Estimates from a network trained on simulations for real and hypothetical materials (not simulated directly):

With ML-r²SCAN, we obtain for 63.9TiO2·13.6P2O5·11.6Al2O3·10.9B2O3 glass (remark: a learned potential made the glass) an ε_s of 12.
With ML-r²SCAN, we obtain for Si0.55Al0.45O0.833N0.628 glass (remark: a learned potential made the glass) an ε_s of 8.
Calculations on amorphous Si92Hf8 oxynitride with 30% N with ML-r²SCAN (remark: a learned potential made the glass) yield an ε_s of 5.9.
Calculations on amorphous Si47K23P21Hf9 oxide with ML-r²SCAN (remark: a learned potential made the glass) yield an ε_s of 5.7.